All values below are estimates from a machine-learned model of what the named method would give, not calculations or measurements. Some random noise has been added.

Within the ML-predicted HSE06 approximation, the defect-pair binding energy (all species neutral, positive for attraction) for a defect pair in Ge with an extra Pd atom between lattice sites next to substitutional Zr on the Ge site takes the value 1.6 eV.
As for a defect pair in SiGe (F-43m) with one Au atom in place of a host Si atom next to an interstitial Cu atom, the binding energy (neutral pair relative to its separate neutral parts, positive if bound) with ML-predicted HSE06 comes out at 1.5 eV.
In this work, the binding energy (cost of moving the two defects far apart, all species neutral) for S on the Ge sublattice and substitutional Hf on the Ge site side by side in SiGe, ordered as zinc blende (the real alloy is random) at the ML-predicted HSE06 level is 1.2 eV.
We report the ML-predicted HSE06 neutral binding energy (referenced to the two isolated neutral defects, positive if pairing is favoured) for a defect pair in SiGe with As occupying one Si site next to substitutional In on the Si site as 1.8 eV.
Using ML-predicted HSE06, we find that the pair dissociation energy (energy needed to split the neutral pair into isolated neutral defects) for the nearest-neighbour configuration of an interstitial Li atom and a single Mn atom replacing Si in SiGe, ordered as zinc blende (the real alloy is random) is about 1.5 eV.
ML-predicted HSE06 | a single S interstitial adjacent to a single As atom replacing Si in silicon | complex binding energy (sum of the two neutral formation energies minus that of the neutral pair) | about 0.5 eV
Estimated neutral-state binding energy for a substitutional Ni atom adjacent to Ca substituting for Si in silicon (ML-predicted HSE06): about 1.72 eV.
With exchange and correlation described by ML-predicted HSE06, the neutral-pair binding energy for the La-on-Si substitution and Cr at an interstitial site in adjacent positions in the silicon lattice is about 2.44 eV.
ML-predicted HSE06 predicts the incremental interstitial binding energy for Ge containing a single Hf interstitial attached to a complex of one vacancy and four Si on adjoining lattice sites (remark: all defects neutral) to be 3.4 eV.
The neutral binding energy (referenced to the two isolated neutral defects, positive if pairing is favoured) for the 1NN complex of interstitial Zr with Ru occupying one Ge site in germanium, according to ML-predicted HSE06, is about 2.0 eV.
If ML-predicted HSE06 is used for a defect pair in SiGe (F-43m) with a single C atom replacing Si next to the Ge vacancy, the resulting pair binding energy (energy of the isolated neutral defects minus that of the neutral pair) is -0.2 eV.
For Be on the Ge sublattice paired with an interstitial Cu atom at nearest-neighbour distance in SiGe (F-43m), we find the ML-predicted HSE06 pair binding energy (energy of the isolated neutral defects minus that of the neutral pair) to be 1.6 eV.
The ML-predicted HSE06 value of the binding energy (energy released when two neutral defects form a neutral pair) for the Ag_Ge substitutional defect and Ru occupying one Si site side by side in SiGe, ordered as zinc blende (the real alloy is random) is about 0.41 eV.
The predicted interstitial-to-cluster binding energy for an interstitial Mo atom attached to a monovacancy with three B substituted in its first shell in Si (Fd-3m) (remark: all defects neutral), using ML-predicted HSE06, is 3.7 eV.
